Machine-learning estimates, not calculations

| Formula | Functional | Remark | Separation work [J/m²] |
|---|---|---|---|
| Yb3Si5 (10-11) on SrGa4 (101) | estimated r2SCAN+rVV10 | - | 1.81 |
| V (100) on OsAs2 (010) | estimated r2SCAN+rVV10 | this method failed a lab check: work of separation | 3.94 |
| CoPt (101) on MgBr2 (0001) | estimated r2SCAN+rVV10 | this method failed a lab check: work of separation | 0.24 |
| I41md NbP(103) on Imm2 SrSi6N8(010) | estimated r2SCAN+rVV10 | this method failed a lab check: work of separation | 1.55 |
| MgSiAs2 (101) on CsCl (110) | estimated r2SCAN+rVV10 | - | 0.52 |
| CoSi (100) on PdAs2 (100) | estimated r2SCAN+rVV10 | - | 2.41 |
| NbRh3 (111) on Ti5Si4 (001) | estimated r2SCAN+rVV10 | - | 4.34 |
| Cr5B3 (001) on NaTmS2 (10-14) | estimated r2SCAN+rVV10 | this method failed a lab check: work of separation | 2.37 |
| VTc (111) on Na3P (0001) | estimated r2SCAN+rVV10 | this method failed a lab check: work of separation | 1.4 |
| VH2 (111) on Cr3C (010) | estimated r2SCAN+rVV10 | - | 4.57 |
| ThSe2 (101) on NaBr (100) | estimated r2SCAN+rVV10 | - | 0.17 |
| Cr5B3 (101) on Ca (100) | estimated r2SCAN+rVV10 | - | 2.6 |
| HoRh (100) on rhombohedral InSe (0001) | estimated r2SCAN+rVV10 | this method failed a lab check: work of separation | 1.86 |
| BiAlO3 (11-20) on RbI (110) | estimated r2SCAN+rVV10 | - | 0.6 |
| hexagonal GaN (11-20) on Rb3AuO (110) | estimated r2SCAN+rVV10 | - | 0.62 |
| HfSe3 (001) on Sb2S3 (100) | estimated r2SCAN+rVV10 | - | 0.24 |